Estimates for ideal, clean interfaces

Task: estimate the ML-predicted r2SCAN+rVV10 result for the Au(100) (Fm3̄m)/ThO₂(111) (Fm3̄m) interface (remark: this method failed a lab check: work of separation).
Answer: work of separation 0.8 J m⁻²

Task: estimate the ML-predicted r2SCAN+rVV10 result for the TaB₂(101̄2) (P6/mmm)/FeAl₃Si₂(001) (Pbcn) interface.
Answer: work of separation 3.5 J m⁻²

Task: estimate the ML-predicted r2SCAN+rVV10 result for the TiB₂(0001) (P6/mmm)/B₆O(101̄1) (R3̄m) interface (remark: this method failed a lab check: work of separation).
Answer: work of separation 5.8 J m⁻²

Task: estimate the ML-predicted r2SCAN+rVV10 result for the Ti₂GaN(0001) (P6₃/mmc)/PdAs₂(100) (Pa3̄) interface.
Answer: work of separation 3.8 J m⁻²

Q: What does ML-predicted r2SCAN+rVV10 give for the Li₂O(111) (Fm3̄m)/PtF₄(100) (Fdd2) interface?
A: The work of separation is 1.4 J m⁻².

Task: estimate the ML-predicted r2SCAN+rVV10 result for the Ta(100) (Im3̄m)/KTaO₃(110) (Pm3̄m) interface (remark: this method failed a lab check: work of separation).
Answer: work of separation 2.1 J m⁻²

Task: estimate the ML-predicted r2SCAN+rVV10 result for the Zn(0001)–B-terminated rhombohedral MoB2-structured MoB₂(0001) interface (remark: this method has passed no lab check, and failed one on pairs that react).
Answer: work of separation 1.7 J m⁻²

Task: estimate the ML-predicted r2SCAN+rVV10 result for the AgMg(110)–β-NaFeO2-structured MgSiN₂(100) interface (remark: this method failed its lab check).
Answer: work of separation 1.7 J m⁻²

Task: estimate the ML-predicted r2SCAN+rVV10 result for the TiW(110) (Fd3̄m) [bcc (110)]/CeO₂(110) (Fm3̄m) interface (remark: this method failed a lab check: work of separation).
Answer: work of separation 2.9 J m⁻²

Task: estimate the ML-predicted r2SCAN+rVV10 result for Ibam Ti6Ge5(010) on Cmc21 Cs2S3(010) (remark: this method failed a lab check: work of separation).
Answer: work of separation 0.8 J m⁻²

Q: What does ML-predicted r2SCAN+rVV10 give for the HfN(100) (Fm3̄m)/PdGa(100) (P2₁3) interface?
A: The work of separation is 2.4 J m⁻².

Task: estimate the ML-predicted r2SCAN+rVV10 result for Pm-3m ScRh3(100) on P6/mmm VB2(10-12).
Answer: work of separation 5.2 J m⁻²

Task: estimate the ML-predicted r2SCAN+rVV10 result for Fm-3m CdO(100) on R-3 Y6WO12(01-12).
Answer: work of separation 1.1 J m⁻²

Task: estimate the ML-predicted r2SCAN+rVV10 result for the Zr(0001)–lithiophosphate-structured Li₃PO₄(110) interface (remark: this method failed a lab check: a work of adhesion's change between two substrates).
Answer: work of separation 0.9 J m⁻²

Task: estimate the ML-predicted r2SCAN+rVV10 result for the Ca₃BiN(100) (Pm3̄m)/PbSe(100) (Fm3̄m) interface.
Answer: work of separation 0.9 J m⁻²

Task: estimate the ML-predicted r2SCAN+rVV10 result for P63/mmc WS2(0001) on I41/amd ZrSiO4(110).
Answer: work of separation 0.3 J m⁻²

Task: estimate the ML-predicted r2SCAN+rVV10 result for the ScGe₂(010) (Cmcm)/RbO(011) (Immm) interface (remark: this method failed a lab check: work of separation).
Answer: work of separation 0.5 J m⁻²

Q: What does ML-predicted r2SCAN+rVV10 give for the LaCu₂(0001) (P6/mmm)/PdCoO₂(0001) (R3̄m) interface?
A: The work of separation is 5 J m⁻².

Task: estimate the ML-predicted r2SCAN+rVV10 result for the Ag(001)–pseudobrookite-structured Ta₃N₅(110) interface (remark: this method failed its lab check).
Answer: work of separation 1.1 J m⁻²

Q: What does ML-predicted r2SCAN+rVV10 give for the Fe(100) (Im3̄m)/Cu₂CdSnTe₄(001) (I4̄2m) interface (remark: this method failed a lab check: work of separation)?
A: The work of separation is 2 J m⁻².

Q: What does ML-predicted r2SCAN+rVV10 give for the TiGa₃(001) (I4/mmm)/LiF(100) (Fm3̄m) interface (remark: this method failed a lab check: work of separation)?
A: The work of separation is 0.4 J m⁻².

Q: What does ML-predicted r2SCAN+rVV10 give for the LaRh₂(111) (Fd3̄m)/Pd₃Sn(111) (Pm3̄m) interface?
A: The work of separation is 2.7 J m⁻².

Task: estimate the ML-predicted r2SCAN+rVV10 result for the HfS₃(001) (P2₁/m)/GdNbO₄(010) (C2/c) interface.
Answer: work of separation 0.3 J m⁻²

Q: What does ML-predicted r2SCAN+rVV10 give for P-3m1 PtTe2(0001) on Fm-3m Cs2TeBr6(111) (remark: this method failed a lab check: work of separation)?
A: The work of separation is 0.3 J m⁻².

Q: What does ML-predicted r2SCAN+rVV10 give for the Yb(100) (Fm3̄m)/Bi₂GeO₅(100) (Cmc2₁) interface (remark: this method failed a lab check: work of separation)?
A: The work of separation is 2.6 J m⁻².

Q: What does ML-predicted r2SCAN+rVV10 give for the FeSn(0001) (P6/mmm)/Ag₂O₃(010) (Fdd2) interface (remark: this method failed a lab check: work of separation)?
A: The work of separation is 6.5 J m⁻².

Q: What does ML-predicted r2SCAN+rVV10 give for Ir(111) on GeO2(100) (rutile structure) (remark: this method failed a lab check: a work of adhesion's change between two substrates)?
A: The work of separation is 1 J m⁻².

Task: estimate the ML-predicted r2SCAN+rVV10 result for the MgBe₂N₂(101̄1) (P3̄m1)/Bi₂Al₄O₉(010) (Pbam) interface.
Answer: work of separation 0.5 J m⁻²

Task: estimate the ML-predicted r2SCAN+rVV10 result for Cmcm NiB(110) on F-43m CuI(100) (remark: this method failed a lab check: work of separation).
Answer: work of separation 1.1 J m⁻²

Q: What does ML-predicted r2SCAN+rVV10 give for Fm-3m InTe(100) on P63/mmc Cd(10-11)?
A: The work of separation is 0.8 J m⁻².

Q: What does ML-predicted r2SCAN+rVV10 give for the Tl(0001)–B-type pentoxide-structured Nb₂O₅(110) interface (remark: this method failed a lab check: a work of adhesion's change between two substrates)?
A: The work of separation is 0.6 J m⁻².

Task: estimate the ML-predicted r2SCAN+rVV10 result for the NiSb₂(110) (Pnnm)/WC(101̄0) (P6̄m2) interface.
Answer: work of separation 2.7 J m⁻²